| Formula | Space group | Theory | Result |
|---|---|---|---|
| Fe2Ag(TlAg4) | P2/c | ML-r2SCAN+U | formation energy per atom 0.15 eV per atom |
| BaSrBiSbO6 | P-1 | ML-HSE06 hybrid DFT | electronic part of the relative permittivity (εel) 4.56 |